Surrogate-model predictions

{"formula": "BeO", "case": "W_Be-V_Be pair, q = -2, wurtzite", "xc": "ML-predicted r2SCAN", "migration energy [eV]": 2.55}
{"formula": "TiO2", "sg": "I41/amd", "case": "F interstitial with charge +1, anatase", "xc": "ML-r2SCAN", "kinetic barrier to long-range diffusion [eV]": 1.6}
{"formula": "bulk 2H-WS2", "case": "interstitial Sn in charge state 0", "xc": "estimated HSE06", "rate-limiting migration barrier [eV]": 1.08}
{"formula": "Ge", "case": "Se_Ge–V_Ge complex in the 0 charge state, diamond-cubic", "xc": "ML-estimated r2SCAN", "kinetic barrier to long-range diffusion [eV]": 1.41}
{"formula": "ZnO", "sg": "P63mc", "case": "Zn-site Fe with an adjacent Zn vacancy, q = -1, wurtzite", "xc": "ML-r2SCAN", "long-range migration barrier [eV]": 1.13}
{"formula": "HfO2", "sg": "Pca21", "case": "Cu hopping via vacancies, polar orthorhombic, on Hf's site, paired with a vacancy of Hf, charge -6", "xc": "ML-r2SCAN", "migration energy [eV]": 2.25}
{"formula": "ZrO2", "sg": "P42/nmc", "case": "migration of interstitial La, tetragonal, charge +3", "xc": "ML-estimated r2SCAN", "migration barrier [eV]": 2.39}
{"formula": "ZnS", "sg": "F-43m", "case": "-2 state of the Si_S-V_S pair, zinc-blende", "xc": "ML-HSE06", "migration barrier [eV]": 2.87}
{"formula": "Al2O3", "case": "Ge on interstitial sites in charge state -2, corundum", "xc": "ML-r2SCAN", "migration energy [eV]": 2.25}
{"formula": "α-quartz SiO2", "case": "Br interstitial carrying total charge +1", "xc": "ML-predicted r2SCAN", "activation energy for migration [eV]": 0.42}
{"formula": "litharge-type SnO", "case": "Mn on interstitial sites in charge state 0", "xc": "surrogate r2SCAN", "migration energy [eV]": 0.61}